{"formula": "(SnO2)0.586(WO3)0.199(GeO2)0.168(Al2O3)0.047 glass", "xc": "ML-r2SCAN with HSE06's shift", "remark": "a learned potential made the glass; this method failed a lab check", "estimated optical band gap Eg from the Tauc plot [eV]": 3.5}
{"formula": "amorphous Hf40Al29Y17Sc14 oxynitride with 6% N", "xc": "ML-r2SCAN with HSE06's shift", "remark": "a learned potential made the glass; this method failed a lab check", "estimated optical band gap Eg from the Tauc plot [eV]": 4.8}
{"formula": "(TiO2)0.475(HfO2)0.42(Ga2O3)0.105 glass", "xc": "ML-r2SCAN with HSE06's shift", "remark": "a learned potential made the glass; this method failed a lab check", "estimated optical band gap Eg from the Tauc plot [eV]": 4.2}
{"formula": "Ta12Te53Se35 glass", "xc": "ML-r2SCAN with HSE06's shift", "remark": "a learned potential made the glass; this method failed a lab check", "estimated optical band gap Eg from the Tauc plot [eV]": 0.8}
{"formula": "amorphous Fe89Sc11 oxide", "xc": "ML-r2SCAN with HSE06's shift", "remark": "a learned potential made the glass; this method failed a lab check", "estimated optical band gap Eg from the Tauc plot [eV]": 3.9}
{"formula": "(ZrO2)0.738(HfO2)0.133(MgO)0.103(Ta2O5)0.026 glass", "xc": "ML-r2SCAN with HSE06's shift", "remark": "a learned potential made the glass; this method failed a lab check", "estimated optical band gap Eg from the Tauc plot [eV]": 5.1}
{"formula": "amorphous S42P32Zr26 oxynitride with 35% N", "xc": "ML-r2SCAN with HSE06's shift", "remark": "a learned potential made the glass; this method failed a lab check", "estimated optical band gap Eg from the Tauc plot [eV]": 3.7}
{"formula": "(B2O3)0.695(TiO2)0.305 glass", "xc": "ML-r2SCAN with HSE06's shift", "remark": "a learned potential made the glass; this method failed a lab check", "estimated optical band gap Eg from the Tauc plot [eV]": 4.9}
{"formula": "amorphous Si33Hf18Te49", "xc": "ML-r2SCAN with HSE06's shift", "remark": "a learned potential made the glass; this method failed a lab check", "estimated optical band gap Eg from the Tauc plot [eV]": 1.2}
{"formula": "(GeO2)0.46(TiO2)0.29(SiO2)0.25 glass", "xc": "ML-r2SCAN with HSE06's shift", "remark": "a learned potential made the glass; this method failed a lab check", "estimated optical band gap Eg from the Tauc plot [eV]": 4.8}
{"formula": "Hf0.63Si0.26Al0.11O1.415N0.354 glass", "xc": "ML-r2SCAN with HSE06's shift", "remark": "a learned potential made the glass; this method failed a lab check", "estimated optical band gap Eg from the Tauc plot [eV]": 4.3}
{"formula": "amorphous Ge41Sb22Sn14Te23", "xc": "ML-r2SCAN with HSE06's shift", "remark": "a learned potential made the glass; this method failed a lab check", "estimated optical band gap Eg from the Tauc plot [eV]": 0.3}
{"formula": "amorphous Sb80W17Ba3 oxynitride with 65% N", "xc": "ML-r2SCAN with HSE06's shift", "remark": "a learned potential made the glass; this method failed a lab check", "estimated optical band gap Eg from the Tauc plot [eV]": 2.3}
{"formula": "amorphous N55Ta27Si18 oxide", "xc": "ML-r2SCAN with HSE06's shift", "remark": "a learned potential made the glass; this method failed a lab check", "estimated optical band gap Eg from the Tauc plot [eV]": 4.3}
{"formula": "(ZrO2)0.78(Ga2O3)0.122(Al2O3)0.098 glass", "xc": "ML-r2SCAN with HSE06's shift", "remark": "a learned potential made the glass; this method failed a lab check", "estimated optical band gap Eg from the Tauc plot [eV]": 5.2}
{"formula": "As54Se27S19 glass", "xc": "ML-r2SCAN with HSE06's shift", "remark": "a learned potential made the glass; this method failed a lab check", "estimated optical band gap Eg from the Tauc plot [eV]": 1.5}
{"formula": "(TiO2)0.649(La2O3)0.257(Y2O3)0.095 glass", "xc": "ML-r2SCAN with HSE06's shift", "remark": "a learned potential made the glass; this method failed a lab check", "estimated optical band gap Eg from the Tauc plot [eV]": 4.5}
{"formula": "(GeO2)0.617(Ga2O3)0.143(TeO2)0.24 glass", "xc": "ML-r2SCAN with HSE06's shift", "remark": "a learned potential made the glass; this method failed a lab check", "estimated optical band gap Eg from the Tauc plot [eV]": 4.2}
{"formula": "amorphous Si42Al37Nb21 oxide", "xc": "ML-r2SCAN with HSE06's shift", "remark": "a learned potential made the glass; this method failed a lab check", "estimated optical band gap Eg from the Tauc plot [eV]": 4.6}
{"formula": "amorphous In48Zn28Sn12Pb12 oxide", "xc": "ML-r2SCAN with HSE06's shift", "remark": "a learned potential made the glass; this method failed a lab check", "estimated optical band gap Eg from the Tauc plot [eV]": 2.2}
{"formula": "Sn10As6Te70S14 glass", "xc": "ML-r2SCAN with HSE06's shift", "remark": "a learned potential made the glass; this method failed a lab check", "estimated optical band gap Eg from the Tauc plot [eV]": 0.4}
{"formula": "amorphous Sb43In36Ga11Zn10 oxide", "xc": "ML-r2SCAN with HSE06's shift", "remark": "a learned potential made the glass; this method failed a lab check", "estimated optical band gap Eg from the Tauc plot [eV]": 2.5}
{"formula": "(ZrO2)0.539(La2O3)0.198(TiO2)0.263 glass", "xc": "ML-r2SCAN with HSE06's shift", "remark": "a learned potential made the glass; this method failed a lab check", "estimated optical band gap Eg from the Tauc plot [eV]": 4.6}
{"formula": "amorphous Ta55S45 oxide", "xc": "ML-r2SCAN with HSE06's shift", "remark": "a learned potential made the glass; this method failed a lab check", "estimated optical band gap Eg from the Tauc plot [eV]": 4.6}
{"formula": "Ga32Ge8Se60 glass", "xc": "ML-r2SCAN with HSE06's shift", "remark": "a learned potential made the glass; this method failed a lab check", "estimated optical band gap Eg from the Tauc plot [eV]": 1.7}
{"formula": "(In2O3)0.305(SnO2)0.426(Al2O3)0.113(ZrO2)0.156 glass", "xc": "ML-r2SCAN with HSE06's shift", "remark": "a learned potential made the glass; this method failed a lab check", "estimated optical band gap Eg from the Tauc plot [eV]": 2.9}
{"formula": "Si0.59B0.26Ga0.15O1.638N0.105 glass", "xc": "ML-r2SCAN with HSE06's shift", "remark": "a learned potential made the glass; this method failed a lab check", "estimated optical band gap Eg from the Tauc plot [eV]": 5.8}
{"formula": "amorphous Si62La21Zr13B4 oxynitride with 81% N", "xc": "ML-r2SCAN with HSE06's shift", "remark": "a learned potential made the glass; this method failed a lab check", "estimated optical band gap Eg from the Tauc plot [eV]": 3.5}
{"formula": "As41Sb35S24 glass", "xc": "ML-r2SCAN with HSE06's shift", "remark": "a learned potential made the glass; this method failed a lab check", "estimated optical band gap Eg from the Tauc plot [eV]": 0.7}
{"formula": "amorphous Si56Zr44 oxide", "xc": "ML-r2SCAN with HSE06's shift", "remark": "a learned potential made the glass; this method failed a lab check", "estimated optical band gap Eg from the Tauc plot [eV]": 5.7}
{"formula": "amorphous Hf73Si20Zr7 oxynitride with 21% N", "xc": "ML-r2SCAN with HSE06's shift", "remark": "a learned potential made the glass; this method failed a lab check", "estimated optical band gap Eg from the Tauc plot [eV]": 4.1}
{"formula": "amorphous In66Zn26Co8 oxide", "xc": "ML-r2SCAN with HSE06's shift", "remark": "a learned potential made the glass; this method failed a lab check", "estimated optical band gap Eg from the Tauc plot [eV]": 2.0}